Estimated by a model fitted to DFT

Calculations on Ge on Si's site next to interstitial Li in 3C-SiC with ML-predicted HSE06 yield a binding energy with pair and constituents neutral of 0.07 eV.
Calculations on the Fe_Al-Zr_Al pair in w-AlN with ML-predicted HSE06 yield a neutral complex dissociation energy of 2.08 eV.
Calculations on the 1NN complex of an interstitial Al atom with C at a site normally held by Al in corundum (Al2O3) with ML-HSE06 yield a binding energy (positive if they attract) (C_Al(-3) + Al_i(+2) → C_Al–Al_i(-1)) of 7 eV.
Calculations on a single In atom replacing Ga immediately neighbouring the Mo-on-Ga substitution in wurtzite GaN with ML-estimated HSE06 (remark: shallow levels aren't counted) yield a ε(+1/0) above the valence band maximum of 2.52 eV.
Calculations on N migration by the vacancy mechanism in HfO2 (space group P21/c) (monoclinic, on O's site, paired with a vacancy of O, charge +1) with ML-estimated r2SCAN yield an activation energy for migration of 2.26 eV.
With ML-predicted HSE06, we obtain for W at a site normally held by Zr in the first coordination shell of the Cl-on-O substitution in monoclinic ZrO2 (remark: shallow levels aren't counted) a ε(+2/+1) measured down from the conduction band edge of 2.03 eV.
With ML-predicted HSE06, we obtain for K on Si's site next to P on Si's site in diamond cubic Si a binding energy at E_F = the valence band's top of 0.55 eV.
With ML-predicted HSE06, we obtain for a Fe_Ga substitution next to an extra, interstitial Mn atom in β-Ga2O3 (remark: shallow levels aren't counted) a E(+1/0) − E_VBM of 3.29 eV.
With estimated HSE06, we obtain for Re on Si's site next to interstitial O in α-quartz SiO2 (remark: shallow levels aren't counted) a transition level above valence band (+2/+1) of 0.62 eV.
With surrogate HSE06, we obtain for the nearest-neighbour pair of one Zr atom in place of a host Ge atom and the C_i defect in quartz-type GeO2 (remark: shallow levels aren't counted) a E_C − ε(0/-2) of 0.59 eV.
Calculations on the As_Hf-Sr_Si complex in HfSiO4 (space group I41/amd) with ML-estimated HSE06 (remark: shallow levels aren't counted) yield a transition level above valence band (+2/+1) of 0.73 eV.